Formula  Symmetry  Case  Method  Remark  Result
HSbS2  Pnma  Sb vacancy, in the growth that favours it most  ML-r2SCAN+rVV10 with HSE06 band edges  further charges may be stable  formation energy with Fermi level in mid gap 1.05 eV
Mg4ZnSe5  P3m1  point defect V_Se, in the growth that favours it most  ML-r2SCAN+rVV10 with HSE06 band edges  further charges may be stable  formation energy with Fermi level in mid gap 1.93 eV
Dy5C2Br9  P2_1/c  point defect Dy_Br, in the growth that favours it most  ML-r2SCAN+rVV10 with HSE06 band edges  further charges may be stable  formation energy with Fermi level in mid gap 3.49 eV
GaN  P6_3mc  point defect Pt_i  an ML model of the study of a defect (r2SCAN, against HSE06's band edges)  further charges may be stable  defect's formation energy in mid-gap, under the growth that favours it 7.85 eV
In3AlSb4  P-43m  Hg on Al's site, in the growth that favours it most  ML-r2SCAN+rVV10 with HSE06 band edges  further charges may be stable  formation energy with Fermi level in mid gap 0.31 eV
Sn2OSe  I-42d  point defect P_Sn, in the growth that favours it most  ML-r2SCAN with HSE06 band edges  further charges may be stable  formation energy with Fermi level in mid gap 1.35 eV
Cd2ZnSe3  Cc  Zn vacancy, in the growth that favours it most  ML-r2SCAN+rVV10 with HSE06 band edges  further charges may be stable  formation energy with Fermi level in mid gap 1.60 eV
Mg3Se2S  Cc  point defect As_S, in the growth that favours it most  ML-r2SCAN+rVV10 with HSE06 band edges  further charges may be stable  formation energy with Fermi level in mid gap 1.16 eV
Zn4Se3S  R3m  point defect Ga_i  an ML model of the study of a defect (r2SCAN, against HSE06's band edges)  further charges may be stable  defect's formation energy in mid-gap, under the growth that favours it 2.52 eV
Na2MgZnBi2  Ibam  Bi vacancy, in the growth that favours it most  ML-r2SCAN+rVV10 with HSE06 band edges  further charges may be stable  formation energy with Fermi level in mid gap 1.74 eV
Cs4BiSb3  P2_1  point defect N_Sb, in the growth that favours it most  ML-r2SCAN+rVV10 with HSE06 band edges  further charges may be stable  formation energy with Fermi level in mid gap 2.99 eV
ZrIn6W2O17  Cm  point defect V_In, in the growth that favours it most  ML-r2SCAN with HSE06 band edges  further charges may be stable  formation energy with Fermi level in mid gap 3.62 eV
BaTa6O16  Amm2  point defect Hf_Ta  an ML model of the study of a defect (r2SCAN, against HSE06's band edges, with one trapped carrier's self-interaction removed)  further charges may be stable  defect's formation energy in mid-gap, under the growth that favours it 0.03 eV
Cd3GeO4F2  Pnma  Br on O's site  an ML model of the study of a defect (r2SCAN, against HSE06's band edges)  further charges may be stable  defect's formation energy in mid-gap, under the growth that favours it 0.66 eV
Na4GeO4  P-1  point defect Cd_Ge, in the growth that favours it most  ML-r2SCAN with HSE06 band edges  further charges may be stable  formation energy with Fermi level in mid gap 1.94 eV
In2Te3  I4_1md  point defect H_i, in the growth that favours it most  ML-r2SCAN+rVV10 with HSE06 band edges  further charges may be stable  formation energy with Fermi level in mid gap 1.59 eV
GaAl3As4  P-43m  O on As's site, in the growth that favours it most  ML-r2SCAN with HSE06 band edges  further charges may be stable  formation energy with Fermi level in mid gap 2.91 eV
BaTiO3  C222_1  point defect K_Ba, in the growth that favours it most  ML-r2SCAN with HSE06 band edges  further charges may be stable  formation energy with Fermi level in mid gap 0.07 eV
BaAl2O(BO3)2  R32  point defect Ni_Al, in the growth that favours it most  ML-r2SCAN with HSE06 band edges  further charges may be stable  formation energy with Fermi level in mid gap 1.44 eV
K2CdSnSSe3  Cm  point defect As_S, in the growth that favours it most  ML-r2SCAN+rVV10 with HSE06 band edges  further charges may be stable  formation energy with Fermi level in mid gap 1.19 eV
NbS3  P-1  point defect F_S, in the growth that favours it most  ML-r2SCAN+rVV10 with HSE06 band edges  further charges may be stable  formation energy with Fermi level in mid gap 1.01 eV
BaLaAgTe2S  Cmcm  point defect P_S, in the growth that favours it most  ML-r2SCAN+rVV10 with HSE06 band edges  further charges may be stable  formation energy with Fermi level in mid gap 1.20 eV
Ba2CoO3  Immm  point defect Ba_i, in the growth that favours it most  ML-r2SCAN with HSE06 band edges  further charges may be stable  formation energy with Fermi level in mid gap 4.68 eV
VO(AsO4)  P-1  Ti on V's site, in the growth that favours it most  ML-r2SCAN+rVV10 with HSE06 band edges  further charges may be stable  formation energy with Fermi level in mid gap 1.68 eV
Na15Mg4Al7Sn4O30  C2  point defect F_O  an ML model of the study of a defect (r2SCAN, against HSE06's band edges)  further charges may be stable  defect's formation energy in mid-gap, under the growth that favours it 0.42 eV
RuSbTe  P21/c  F on Te's site, in the growth that favours it most  ML-r2SCAN with HSE06 band edges  further charges may be stable  formation energy with Fermi level in mid gap 2.43 eV
Mn4TeSe3  P-43m  point defect V_Se, in the growth that favours it most  ML-r2SCAN+rVV10 with HSE06 band edges  further charges may be stable  formation energy with Fermi level in mid gap 2.47 eV
Sr4Hf3O10  Fmm2  point defect V_Sr, in the growth that favours it most  ML-r2SCAN with HSE06 band edges  further charges may be stable  formation energy with Fermi level in mid gap -0.16 eV
AgMgInTe3  Cm  point defect Be_In, in the growth that favours it most  ML-r2SCAN+rVV10 with HSE06 band edges  further charges may be stable  formation energy with Fermi level in mid gap 0.30 eV
BeGeAsP  Cc  point defect V_P, in the growth that favours it most  ML-r2SCAN with HSE06 band edges  further charges may be stable  formation energy with Fermi level in mid gap 2.11 eV
SnTi3O8  P-1  point defect At_O, in the growth that favours it most  ML-r2SCAN with HSE06 band edges  further charges may be stable  formation energy with Fermi level in mid gap 2.93 eV
BaBi2O4  C2/m  Ba on Bi's site, in the growth that favours it most  ML-r2SCAN with HSE06 band edges  further charges may be stable  formation energy with Fermi level in mid gap 1.43 eV